{"formula": "AlGaN2(10-10)/WIr3 interface", "xc": "ML-r²SCAN", "interface energy [J/m²]": 2.7}
{"formula": "NbN on GaAs(001)", "xc": "ML-r²SCAN", "interface energy [J/m²]": 0.6}
{"formula": "Ge(111)/Mg2Er interface", "xc": "ML-r²SCAN", "interface energy [J/m²]": -1.0}
{"formula": "CdS(000-1)/Ti3AlC2 interface", "xc": "ML-r²SCAN", "interface energy [J/m²]": -2.3}